Approximate values from a learned model for materials that may not exist.

* (110) Cu2MgSiS4 surface [Pmc21, no. 26]: ML-r²SCAN IP 5.06 eV
* zinc chromite (100)/potassium aurate (010) heterointerface: ML-r2SCAN+rVV10 with HSE06 band edges barrier height for holes going from ZnCr2O4 to KAuO2 -1.21 eV
* (112) Sr4CaAu2O8 surface [I4/mmm, no. 139], from the bulk band edges: ML-HSE06 IP 4.96 eV
* Mo2N [Cmcm, no. 63]: ML-PBEsol electrical resistivity at 300 K 23.1 μΩ-cm
* ThMnC2 [Amm2, no. 38], C vacancy migration, path: the easiest: ML-r2SCAN on a learned potential's paths migration barrier 2.05 eV
* CeYTl2SiSe4S4 [P2/m]: ML-r2SCAN+rVV10 hole effective mass m_p* 5.9 m0
* Mg3WN4 [Pmn21, no. 31], N self-interstitial (N_i): ML-HSE06 (remark: further charges may be stable) acceptor ionization energy (0/-) 2.77 eV
* Rb3Sc2CrSe6 [C2/c, no. 15]: ML-r2SCAN+rVV10 predicted band gap E_g 1.36 eV
* P21/m TiS3(10-1) on C2/c BiVO4(11-1): ML-r2SCAN+rVV10 (remark: this method failed a lab check) ideal work of separation 0.37 J/m2
* (01-13) FeAlTiTe4 surface [P3m1, no. 156]: ML-r2SCAN+rVV10 specific surface energy 0.39 J/m2
* Mg9In4Ag2Pd3 [P-3m1]: ML-r²SCAN plasma energy 6.00 eV
* Si-Ge-Al-O-N glass (cation ratio Si:Ge:Al = 75:14:11, N/(N+O) = 0.14): ML-r2SCAN with HSE06's shift (remark: a learned potential made the glass; this method failed a lab check) predicted optical gap E_opt from Tauc extrapolation 5.28 eV